Machine-learning estimates, not calculations

| compound | space group | case | method | result |
|---|---|---|---|---|
| GaAs | - | Cl substituting As and migrating via a As vacancy in the -1 charge state, zinc-blende | estimated r2SCAN | hopping barrier for long-range diffusion 2.76 eV |
| ZrO2 | - | Be_Zr with a neighbouring V_Zr [-6], tetragonal | ML-estimated r2SCAN | rate-limiting migration barrier 2.14 eV |
| anatase TiO2 | - | interstitial W atom with charge +2 | surrogate r2SCAN | hopping barrier for long-range diffusion 1.74 eV |
| SiC | F-43m | Bi migration by the interstitial mechanism, 3C, charge +2 | ML-predicted HSE06 | migration barrier 2.64 eV |
| diamond | - | interstitial O atom in the 0 charge state | ML-predicted HSE06 | hopping barrier for long-range diffusion 3.38 eV |
| hexagonal La2O3 | - | -1 state of Nb_La with a neighbouring V_La | surrogate r2SCAN | hopping barrier for long-range diffusion 2.07 eV |
| zinc-blende ZnSe | - | P_Se-V_Se pair [+3] | surrogate HSE06 | kinetic barrier to long-range diffusion 1.54 eV |
| Si | Fd-3m | Nb migration by the vacancy mechanism, diamond-cubic, on Si's site, paired with a vacancy of Si, charge +2 | ML-estimated r2SCAN | migration barrier 2.03 eV |
| Cu2O | Pn-3m | diffusing K interstitials with charge +1, cuprite | estimated HSE06 | rate-limiting migration barrier 0.24 eV |
| zinc-blende AlAs | - | N interstitial, q = +2 | ML-predicted HSE06 | long-range migration barrier 1.8 eV |
| ZrN | Fm-3m | Al on the N site paired with a N vacancy, rock-salt | ML-predicted r2SCAN | hopping barrier for long-range diffusion 4.46 eV |
| Nb | - | Pt_Nb with a neighbouring V_Nb, bcc | ML-estimated r2SCAN | migration barrier 1.4 eV |
| CaF2 | Fm-3m | S interstitial [+2], fluorite-type | ML-estimated HSE06 | migration barrier 1.4 eV |